Estimates for ideal, clean interfaces

Task: estimate the ML-estimated r²SCAN+rVV10 result for Fe (100) (Im$\bar{3}$m) on top of BaWO$_{4}$ (001) (I4$_{1}$/a) (remark: this method failed a lab check: work of separation).
Answer: work of separation W$_{sep}$ 1 J m-2